1. CoGa/InGaAs2(001) contact: ML-r2SCAN meta-GGA specific interfacial energy 0.9 J/m²